Output of a DFT surrogate for known or invented materials (not calculations).

Rb3Sc3CdS8 (space group R-3m); ML-r²SCAN+rVV10; plasma frequency ω_p: 1.6 eV
CaNdNi6 (space group R-3m); ML-DFT-r2SCAN; plasma frequency ω_p: 2.9 eV